Estimates for ideal, clean interfaces

Compound & Theory & Remark & Work of separation [J/m²] \\
\hline
cubic Ir(110) on top of cubic YIr$_2$(110) & estimated r2SCAN+rVV10 & - & 5.91 \\
tetragonal TiSb$_2$(110) on top of orthorhombic SiS$_2$(100) & estimated r2SCAN+rVV10 & this method failed a lab check: work of separation & 0.39 \\
antifluorite Rh$_2$P(100) on top of CrB-type NiB(010) & estimated r2SCAN+rVV10 & - & 3.87 \\
I4/mcm Mo5Si3(110) on P6222 TaGe2(0001) & estimated r2SCAN+rVV10 & - & 3.78 \\
hexagonal YCu$_5$(0001) on top of tetragonal FeNi(001) & estimated r2SCAN+rVV10 & - & 3.26 \\
hexagonal Ru(10-10) on top of bct In(001) & estimated r2SCAN+rVV10 & - & 3.12 \\
tetragonal SrS$_2$(112) on top of half-Heusler NdPdBi(110) & estimated r2SCAN+rVV10 & - & 1.33 \\
hexagonal ZrNi$_3$(10-11) on top of cubic VH$_2$(111) & estimated r2SCAN+rVV10 & - & 3.4 \\
hexagonal Zr(10-11) on top of tetragonal PbTiO$_3$(210) & estimated r2SCAN+rVV10 & this method failed a lab check: work of separation & 3.29 \\
A15 Nb$_3$Te(110) on top of hexagonal MgB$_2$(10-11) & estimated r2SCAN+rVV10 & - & 4.1 \\
trigonal SrMg$_2$Bi$_2$(10-11) on top of orthorhombic ZnAs(010) & estimated r2SCAN+rVV10 & - & 0.88 \\
tetragonal FePt(001) on top of full-Heusler Co$_2$MnSn(111) & estimated r2SCAN+rVV10 & - & 4.97 \\